Estimated by a model fitted to DFT

Within estimated r2SCAN+rVV10, cubic YbHg(110) with a cubic YPd₃(111) overlayer is found to have a work of separation of 2.66 J/m².